Estimated by a model fitted to DFT

surrogate r2SCAN+rVV10 predicts that the Ti(0001)/RuB2(210) interface (remark: this method has passed no lab check, and failed one on pairs that react) has an ideal work of separation of 5.15 J/m^2.
surrogate r2SCAN+rVV10 gives monoclinic HfZrO4(001) [ferroelectric hafnia (100)] on top of t-HfO2(001) an ideal work of separation of 3.65 J/m^2.
surrogate r2SCAN+rVV10 predicts that Cu2SnTe3(010) on top of Nb3Se4(10-10) has an ideal work of separation of 0.95 J/m^2.
surrogate r2SCAN+rVV10 predicts that the Ni(111)/WSi2(110) interface (remark: this method has passed no lab check, and failed one on pairs that react) has an ideal work of separation of 4.5 J/m^2.
surrogate r2SCAN+rVV10 predicts that NaI(110) on top of ZrSe3(001) has an ideal work of separation of 0.23 J/m^2.
surrogate r2SCAN+rVV10 predicts that the Ir(111)/V2C(110) interface (remark: this method has passed no lab check, and failed one on pairs that react) has an ideal work of separation of 5.31 J/m^2.
surrogate r2SCAN+rVV10 predicts that SrHg(100) on top of ZnGa2O4(100) (remark: this method failed a lab check: work of separation) has an ideal work of separation of 2.65 J/m^2.
surrogate r2SCAN+rVV10 gives VRh3(110) on top of ScAl3(100) an ideal work of separation of 4.8 J/m^2.
surrogate r2SCAN+rVV10 gives CoPt(101) on top of Pt5Se4(001) an ideal work of separation of 1.96 J/m^2.
surrogate r2SCAN+rVV10 gives Nb5Si3(101) on top of BiO2(100) (remark: this method failed a lab check: work of separation) an ideal work of separation of 5.83 J/m^2.
surrogate r2SCAN+rVV10 gives Fm-3m SrO(100) on Pmn21 Cu2HgSiS4(010) an ideal work of separation of 0.42 J/m^2.
surrogate r2SCAN+rVV10 predicts that the Re(0001)/BaO(001) interface (remark: this method failed a lab check: a work of adhesion's change between two substrates) has an ideal work of separation of 1.18 J/m^2.
surrogate r2SCAN+rVV10 predicts that Ti3InN(100) on top of PdTe(0001) has an ideal work of separation of 2.95 J/m^2.
surrogate r2SCAN+rVV10 gives the Re(0001)/YVO4(110) interface (remark: this method failed a lab check: a work of adhesion's change between two substrates) an ideal work of separation of 1.14 J/m^2.
surrogate r2SCAN+rVV10 gives HfMo2(100) on top of InPO4(011) (remark: this method failed a lab check: work of separation) an ideal work of separation of 3.12 J/m^2.
surrogate r2SCAN+rVV10 gives Hf(10-11) on top of ZnGa2O4(110) (remark: this method failed a lab check: work of separation) an ideal work of separation of 3.68 J/m^2.
surrogate r2SCAN+rVV10 gives I4/mmm Na2HgO2(110) on Pnma AlO2H(100) an ideal work of separation of 0.56 J/m^2.
surrogate r2SCAN+rVV10 predicts that LaSb(100) on top of TaMoN(001) has an ideal work of separation of 1.16 J/m^2.
surrogate r2SCAN+rVV10 predicts that P-3m1 MgCl2(0001) on P4/nmm BaHCl(001) has an ideal work of separation of 0.18 J/m^2.
surrogate r2SCAN+rVV10 predicts that the Pt(001)/BaWO4(101) interface (remark: this method failed a lab check: a work of adhesion's change between two substrates) has an ideal work of separation of 0.71 J/m^2.
surrogate r2SCAN+rVV10 gives I-42m V3S(110) on I4/mmm OsAl2(001) (remark: this method failed a lab check: work of separation) an ideal work of separation of 3.31 J/m^2.
surrogate r2SCAN+rVV10 gives orthorhombic CaSnO3(001) on top of DyCl3(001) an ideal work of separation of 0.66 J/m^2.
surrogate r2SCAN+rVV10 gives I4/mmm In(110) on I-4 Cu2ZnSnS4(100) (remark: this method failed a lab check: work of separation) an ideal work of separation of 1.18 J/m^2.
surrogate r2SCAN+rVV10 predicts that NbO(110) on top of Sn(110) has an ideal work of separation of 1.97 J/m^2.